CoRu4Ir4 (Pmn21) by ML-HSE06 -> predicted band gap 0.00 eV
(213)-oriented tetragonal RbTlBr4 surface (I41/a) by ML-r2SCAN+rVV10 -> surface energy 0.19 J/m2
monoclinic BaYAlS4 (P21/m) by ML-r2SCAN+rVV10 -> mean electron mass 0.66 m_e
crystalline Zr3WN4/a-Al2O3 stack by ML-r²SCAN (remark: a learned potential made the glass; this method failed a lab check) -> effective work function 4.51 eV